Approximate values from a learned model for known or invented materials (not first-principles results)

According to ML-DFT-r2SCAN, the PdCu/InAlP$_2$(001) interface has an interface energy of -0.1 J/m².